## WSb2O6 in Pmn21
ML-r²SCAN results
electronic permittivity: 5.36

## Sc6Te3Se3S4 in P-1, absolute temperature 300 K
ML-r2SCAN+rVV10 results
isotopically pure lattice thermal conductivity: 2.99 W/(m K)

## CdCl2 in I-42d, temperature: 300
ML-r²SCAN results
mean lattice thermal conductivity with one isotope of each element at 300 K by the Boltzmann equation in r2SCAN: 0.75 W/(m K)

## interface of Ga0.6875Al0.3125As with Ga0.5625Al0.4375As on a (110) GaAs substrate
ML-HSE06 + spin-orbit coupling results
remark: this method failed a lab check
hole barrier from the first layer into the second: 0.08 eV

## TaSi in Pm-3m
ML-r²SCAN results
shear modulus: 51 GPa

## Pb3Sb/ZrO2 gate stack
ML-r²SCAN results
remark: a learned potential made the glass
unrelaxed work of separation: 0.25 J/m²

## C9H9FN2O in P-1, Ba on C's site
ML-HSE06 results
remark: further charges may be stable
transition level above valence band (+1/0): 1.46 eV

## CaY2O4 in Pnma, (103) surface
ML-r²SCAN results
adsorption energy of CO by r2SCAN: -0.75 eV

## La in Fm-3m, dilute Sr impurity
ML-r²SCAN results
heat of solution from its element: 0.47 eV

## Cu5Zn2Ge (114) in I4/mmm
ML-GGA-PBEsol results
work function: 4.84 eV

## Sb16Ge22Se27S35 glass
ML-r²SCAN results
remark: a learned potential made the glass
static dielectric constant: 11.5

## amorphous Si45Ba39Zr16 oxide
ML-r2SCAN+rVV10 results
remark: a learned potential made the glass
formation energy: -3.27 eV/atom

## Si17Ge15Se68 glass
ML-r2SCAN+rVV10 results
remark: a learned potential made the glass
Young's modulus: 12.9 GPa

## SrC(PO4)2 (001) in C2/m, from the bulk band edges
ML-r²SCAN results
ionization energy: 4.64 eV

## Rh8Pt2Sn in C2/m
ML-r²SCAN results
predicted band gap: 0.00 eV

## ordered Hg0.5Cd0.5Te in P-4m2, Li_Hg center
ML-DD-RSH-CAM results
remark: further charges may be stable
transition level above valence band (0/-1): 0.00 eV